Neural-network predictions for materials that may not exist

- Pu12NbC7 [#227]: ML-r²SCAN bulk elastic modulus 82 GPa